ML estimates

When AgCo₃Se₈ (R3̄) is calculated with ML-r2SCAN, the predicted VBM–CBM gap is 0.00 eV.
When Hf2Mg6VSb9 (F-43m) is calculated with ML-r2SCAN+rVV10, the r2SCAN-BTE orientationally averaged lattice thermal conductivity at room temperature in the isotopically pure limit is 2.32 W/m·K.
When interstitial Fe in MgCdSi2P4 (I-4) (in the growth that favours it most) is calculated with ML-r2SCAN with HSE06 band edges (remark: further charges may be stable), the E_form (E_F at midgap) is 2.16 eV.
When Ag at an interstitial site (Agᵢ) in BeO (P6₃mc) (in the growth that favours it most) is calculated with ML-r2SCAN with HSE06 band edges (remark: further charges may be stable), the E_form (E_F at midgap) is 8.52 eV.
When amorphous Mg₂Nb₂O₇/InAlAs₂ is calculated with ML-r2SCAN with hybrid band edges (remark: a learned potential made the glass; this method failed a lab check), the conduction band discontinuity (Mg₂Nb₂O₇ minus InAlAs₂) is 0.90 eV.
We ran ML-r2SCAN+rVV10 on AgMg(110) on top of Y₂SiO₅(1̄11) (X2 oxyorthosilicate type) (remark: this method failed a lab check) and found that its work of separation is 1.09 J/m^2.
When orthorhombic perovskite BaTiO₃(100)/hexagonal ZnO(112̄0) is calculated with ML-r2SCAN+rVV10 with HSE06 band edges, the valence band offset E_v(BaTiO₃) − E_v(ZnO) is -0.26 eV.
We ran ML-r2SCAN on non-crystalline Mo-B-P (45 at.% B and 6 at.% P, balance Mo) (remark: a learned potential made the glass) and found that its density ρ is 7.92 g/cc.
When Li₂MnInN₄ (I4̄) is calculated with ML-r2SCANh, the predicted VBM–CBM gap is 1.35 eV.
When Te on Ge's site in Ag2HgGeTe4 (Pmn21) is calculated with ML-HSE06 (remark: further charges may be stable), the trap level E_t − E_v (0/+1) is 0.16 eV.
When the In₀.₂₅Al₀.₇₅As₀.₅₆₂₅P₀.₄₃₇₅/In₀.₀₆₂₅Ga₀.₉₃₇₅Sb heterojunction, pseudomorphic on GaSb(001) is calculated with ML-HSE06 with spin–orbit coupling (remark: this method failed a lab check), the valence band offset E_v(In₀.₂₅Al₀.₇₅As₀.₅₆₂₅P₀.₄₃₇₅) − E_v(In₀.₀₆₂₅Ga₀.₉₃₇₅Sb) is -0.85 eV.
We ran ML-r2SCAN+rVV10 on a cubic KCl(100)/tetragonal InGaSb₂(100) [zincblende (110)] stack (remark: this method failed a lab check) and found that its work of separation is 0.19 J/m^2.